These notes report only estimates from a machine-learned model of what the named methods would give, not calculations or measurements. Some random noise has been added.

Next is a pair of adjacent defects in Si comprising an interstitial Pt atom and an interstitial vanadium atom (remark: all defects neutral), where estimated HSE06 puts the defect-defect binding energy at 1.06 eV.
Evaluating the pairwise binding energy for Zr at a site normally held by Ge directly beside one Fe atom in an interstitial position in SiGe, ordered as zinc blende (the real alloy is random) (remark: all defects neutral) with estimated HSE06 gives 1.6 eV.
For Ge containing interstitial Mn and substitutional vanadium on the Ge site as nearest neighbours, the estimated HSE06 neutral-state binding energy is about 1.9 eV.
Estimated HSE06 puts the pair binding energy (energy of the isolated neutral defects minus that of the neutral pair) for the nearest-neighbour configuration of the vanadium-on-Si substitution and Ca at a site normally held by Ge in SiGe, ordered as zinc blende (the real alloy is random) at 2.92 eV.
